These calculated values have been blurred a little, so none is exact

θ-Al2O3, interstitial H next to interstitial H; approximate HSE06; charge-neutral pair binding energy 3.21 eV
hexagonal GaN, Si_Ga-N_i pair; approximate HSE06; position of the +1/0 level above the VBM 1.63 eV
bixbyite In2O3 [Ia-3], single W atom replacing In and an extra O atom between lattice sites on neighbouring sites; approximate HSE06; charge-neutral pair binding energy 3.2 eV
4H-SiC, one P atom in place of a host Si atom and N at an interstitial site side by side; approximate HSE06; +2/+1 ionization level above the VBM -0.09 eV
zinc-blende GaAs, S-on-As substitution in the first coordination shell of Se at a site normally held by As; approximate HSE06 (remark: the host may rearrange around S_As–Se_As(0)); stabilization energy of the pair in S_As(+1) + Se_As(+1) + 2 e⁻ → S_As–Se_As(0) 0.19 eV
m-HfO2, 1NN complex of one Sc atom in place of a host Hf atom with the In-on-Hf substitution; approximate HSE06; binding energy (positive if they attract) (Fermi level at mid-gap) 0.2 eV
bulk 2H-WSe2, In on interstitial sites [+1]; approximate r2SCAN (remark: r2SCAN's barrier changed by -0.24 eV from the smaller supercell to the larger, so it may not be converged in the cell's size); rate-limiting migration barrier (within the (0 0 1) plane) 1.32 eV
β-Ga2O3, C on O's site next to Fe on Ga's site; approximate HSE06; binding energy of the complex formed via C_O(+3) + Fe_Ga(0) → C_O–Fe_Ga(+3) 1.08 eV
diamond cubic Si [Fd-3m], complex of As at a site normally held by Si and a single Si vacancy at nearest-neighbour separation; approximate HSE06; binding energy associated with As_Si(+1) + v_Si(-1) → As_Si–v_Si(0) 0.99 eV
wurtzite AlN, single H interstitial and one Zn atom in place of a host Al atom on neighbouring sites; approximate HSE06; reaction energy gain for Zn_Al(-1) + H_i(-1) → Zn_Al–H_i(-2) -0.37 eV
B1 MgO, vacant oxygen site beside an oxygen vacancy; approximate HSE06; +2/+1 thermodynamic level (from VBM) 3.2 eV
crystalline InGaZnO4, with Ga and Zn ordered in rows, interstitial Pt carrying total charge +2; approximate r2SCAN; migration enthalpy (along [0 1 0]) 2.01 eV